Estimates, from a fitted model

# ML-estimated polycrystalline bulk modulus [GPa]; ML-estimated coefficient of thermal conductivity [W/mK]; ML-estimated highest phonon frequency [THz]; ML-estimated linear thermal expansion coefficient [ppm/°C]
ErIr0.15Rh2.85Ru = 205 18.4 8.0 9.0
Ag2IrO3 (No. 12) = 131 3.39 18 7.3
Fe2Si2PbO8 = 89 2.96 32 6.5
Sr5Ga2Ni4P8 = 71 11.3 11 14.2
LaSi12Ru4 = 168 6.3 14 8.7
YMnIn2Cu = 76 14.4 6.6 15.6
Yb2Te3 = 48.1 1.16 4.2 14.9
In0.7Tl0.3Br (No. 63) = 18.6 0.411 3.6 27.6
Sr(HO)2 = 31.8 8.1 120 14.1
Nb0.8726Zr0.0364B2 = 289 84 25 7.3
CeAl2SiRh2 = 127 8.8 13 10.4
As2Ca3O10Sr2 = 93 2.66 25 10.8
CaCo1.7204Ni0.1496As2 = 68 12.4 8.5 15.7
Ni4B = 229 38.5 17 11.3
V2O = 220 23.7 16 9.2